Calculated results with some random noise added

formula  space group  system  functional  remark  result
rutile GeO2  -  substitutional nitrogen on the oxygen sublattice paired with nitrogen replacing an oxygen atom  approximate HSE06  the host may rearrange around N_O–N_O(+4); N_O(+5) can rearrange into a lower defect; N_O(+5) may not be converged; the host may rearrange around N_O(+5)  binding energy at E_F = the valence band's top 0.83 eV
HfZrO4  Pc  Ta atom occupying a Hf site beside a La_Zr substitution, an ordered alloy  approximate HSE06  -  energy released by the reaction La_Zr(0) + Ta_Hf(+1) → La_Zr–Ta_Hf(+1) 0.02 eV
α-Al2O3  -  complex of one Zr atom in place of a host Al atom and Hf at a site normally held by Al at nearest-neighbour separation  approximate HSE06  -  energy released by the reaction Hf_Al(+1) + Zr_Al(0) → Hf_Al–Zr_Al(+1) 0.82 eV
monoclinic HfO2  P21/c  Cu interstitial adjacent to substitutional Sn on the Hf site  approximate HSE06  -  energy gain upon Sn_Hf(0) + Cu_i(+2) → Sn_Hf–Cu_i(+2) 0.08 eV
beta-Ga2O3  C2/m  first-neighbour pair formed by the Ti_Ga substitutional defect and the O monovacancy  approximate HSE06  -  binding energy (positive if they attract) (Fermi level at the host's own trapped hole's level) -0.24 eV
InGaZnO4  P2/m  single Sn atom replacing Ga next to a single In vacancy, an ordered alloy  approximate HSE06  Sn_Ga–v_In(0) can rearrange into a lower defect; Sn_Ga–v_In can rearrange into a lower defect; the host may rearrange around v_In(0)  E_B (neutral) 1.76 eV
wurtzite GaN  -  carbon on the gallium site paired with substitutional manganese on the gallium sublattice  approximate HSE06  -  binding energy (positive if they attract) (Fermi level at the valence band's top) 0.27 eV